| Formula | Space group | Case | Functional | Remark | Result |
|---|---|---|---|---|---|
| CaAgZn3 | P4/nmm | - | ML-r²SCAN | - | elastic constant C33 88 GPa |
| Mg6Ba2SiGeN8 | I41/a, #88 | - | ML-r2SCAN shifted to the HSE06 gap | - | absorption coefficient at 589 nm from direct transitions 0.0 per μm |
| amorphous In2O3–MgO–GeO2–WO3 (69.5 mol% In2O3, 18.6 mol% MgO, 6.8 mol% GeO2, 5.1 mol% WO3) | - | - | ML-r2SCAN+rVV10 | a learned potential made the glass | avg. bond length 2.127 angstrom |
| Zn4MgSe5 | Cmc21, #36 | - | ML-r2SCAN shifted to the HSE06 gap | - | absorption coefficient at 589 nm from direct transitions 0.0 per μm |
| SiGeF6 | C2/m, #12 | - | ML-HSE06 | - | predicted band gap with SOC 6.48 eV |
| Mg3IrAg3 | Pmn21, #31 | - | ML-r²SCAN | - | spin polarization of the current 17 % |
| CuAc2O4 | I4/mmm, #139 | - | ML-r²SCAN | - | Poisson ratio (ν) 0.297 |
| BaCa4Pd2Pt | P63/mcm | - | ML-r²SCAN | - | daylight transmission at 10 nm thickness 46.6 % |
| PtTlAsO4 | C2/c, #15 | at a temperature of 300 K | ML-r²SCAN | - | κ_L along c 1.23 W m⁻¹ K⁻¹ |
| AuSc3N | Cmcm, #63 | - | ML-r²SCAN | - | predicted band gap with SOC 0.00 eV |
| La8Hf6In4B3Rh3 | C2, #5 | - | ML-r²SCAN | - | imaginary part of the dielectric constant due to interband transitions at 1.25 eV 29.1 |
| Ga3In3Mg10Se9S7 | Pnma, #62 | at a temperature of 300 K | ML-r2SCAN+rVV10 | - | lattice thermal conductivity at a grain size of 100 nm 1.36 W m⁻¹ K⁻¹ |